Machine-learning estimates, not calculations

According to surrogate r²SCAN+rVV10, YPt2(110)/RbLaSe2(11-20) (remark: this method failed a lab check: work of separation) has a work of separation of 1.14 J/m². At the surrogate r²SCAN+rVV10 level, SiO2(100) (P4_12_12)/GeAsSe(001) shows a work of separation of 0.14 J/m². According to surrogate r²SCAN+rVV10, Bi3Se4(0001)/RbNdO2(0001) (remark: this method failed a lab check: work of separation) has a work of separation of 0.3 J/m². According to surrogate r²SCAN+rVV10, Pt5Se4(001)/MoB(001) has a work of separation of 2.03 J/m². According to surrogate r²SCAN+rVV10, V2AlC(0001)/Ni3Sn4(100) has a work of separation of 3.82 J/m². According to surrogate r²SCAN+rVV10, Cr3C(010)/Ti2AlC(0001) has a work of separation of 5.45 J/m². According to surrogate r²SCAN+rVV10, MoN(10-11)/Mo(111) has a work of separation of 3.91 J/m². According to surrogate r²SCAN+rVV10, Au(110)/LaRh(010) has a work of separation of 2.86 J/m². According to surrogate r²SCAN+rVV10, CuPd(110) on Ta2Si(112) (CuAl2 structure) (remark: this method has passed no lab check, and failed one on pairs that react) has a work of separation of 4.01 J/m². According to surrogate r²SCAN+rVV10, NbAs(101)/HoHg(111) has a work of separation of 2.74 J/m². At the surrogate r²SCAN+rVV10 level, CoAl(110) on TiO2(001) (brookite structure) (remark: this method failed a lab check: a work of adhesion's change between two substrates) shows a work of separation of 1.48 J/m². According to surrogate r²SCAN+rVV10, P-3m1 PdTe2(0001) on I41md TaAs(001) has a work of separation of 2.41 J/m². According to surrogate r²SCAN+rVV10, C2/c Cu6Sn5(100) on Pm-3m YB6(110) has a work of separation of 1.8 J/m². At the surrogate r²SCAN+rVV10 level, P63/mmc SrAgP(0001) on C2/c CaGa4O7(20-1) shows a work of separation of 2.17 J/m². At the surrogate r²SCAN+rVV10 level, ZnAl2Se4(100)/Cu2ZnSnSe4(100) shows a work of separation of 1.62 J/m². According to surrogate r²SCAN+rVV10, ScPt(110)/PtIn2(111) has a work of separation of 1.86 J/m². At the surrogate r²SCAN+rVV10 level, Pm-3n Nb3Te(111) on P-3m1 TiTe2(0001) shows a work of separation of 1.88 J/m². According to surrogate r²SCAN+rVV10, Im-3m W(110) on Ia-3 La2O3(110) (remark: this method failed a lab check: work of separation) has a work of separation of 1.38 J/m². According to surrogate r²SCAN+rVV10, InTe(111)/Nb3Sn(100) has a work of separation of 2.37 J/m². According to surrogate r²SCAN+rVV10, Ni2Si(001)/Cs2P3(100) (remark: this method failed a lab check: work of separation) has a work of separation of 1.18 J/m². According to surrogate r²SCAN+rVV10, I41md NbP(001) on P-62m Pd2Ge(10-10) has a work of separation of 4.15 J/m². At the surrogate r²SCAN+rVV10 level, I4/mcm KInTe2(110) on I4/mcm KN3(112) shows a work of separation of 0.34 J/m². According to surrogate r²SCAN+rVV10, Sr3SiO5(101)/CaSO4(100) has a work of separation of 1.08 J/m². At the surrogate r²SCAN+rVV10 level, Fm-3m CaTe(100) on R3m MoS2(0001) shows a work of separation of 0.3 J/m². At the surrogate r²SCAN+rVV10 level, FeSi(110)/Ga4GeO8(001) shows a work of separation of 2.07 J/m². At the surrogate r²SCAN+rVV10 level, IrO2(110)/K2HgO2(001) (remark: this method failed a lab check: work of separation) shows a work of separation of 0.66 J/m². At the surrogate r²SCAN+rVV10 level, a film of Ce(111) on Ta-ended TaN(0001) (tungsten carbide structure) (remark: this method has passed no lab check, and failed one on pairs that react) shows a work of separation of 3.64 J/m². According to surrogate r²SCAN+rVV10, VB2(10-11)/As2S3(010) (remark: this method failed a lab check: work of separation) has a work of separation of 1 J/m². At the surrogate r²SCAN+rVV10 level, Nb4N5(100)/Ba2SnO4(001) (remark: this method failed a lab check: work of separation) shows a work of separation of 1.39 J/m². According to surrogate r²SCAN+rVV10, TiRu(110)/Mo2C(111) has a work of separation of 4.32 J/m². According to surrogate r²SCAN+rVV10, Pt2Si(112)/NaH(100) (remark: this method failed a lab check: work of separation) has a work of separation of 1.11 J/m². According to surrogate r²SCAN+rVV10, LuIr2(100)/Zr3Si(100) has a work of separation of 4.52 J/m².